Machine-learning estimates, not calculations

beta-Ga2O3 (C2/m), C on Ga's site next to S on O's site by surrogate HSE06 (remark: shallow levels aren't counted) => (3+/+) defect level above the top of the valence band 1.48 eV
cubic O3 Sc2 (Ia-3), Mo<sub>i</sub> migration, bixbyite, q=+3 by ML-predicted HSE06 => migration barrier 2.39 eV
quartz (SiO<sub>2</sub>) (P3<sub>2</sub>21), (Be<sub>i</sub> + C<sub>O</sub>) complex by ML-predicted HSE06 => association energy (positive = bound) for (C<sub>O</sub>–Be<sub>i</sub>)<sup>×</sup> formed from C<sub>O</sub><sup>×</sup> + Be<sub>i</sub><sup>×</sup> 4.39 eV
wurtzite GaN (P63mc), In on Ga's site next to interstitial Co by estimated HSE06 => association energy (positive = bound) for neutral pair from neutral constituents 0.05 eV